Estimates, from a fitted model

Just to confirm, the room-temperature ML-estimated elastic constant C13 of Y1.9Sr0.1PbO4 is 46.9 GPa.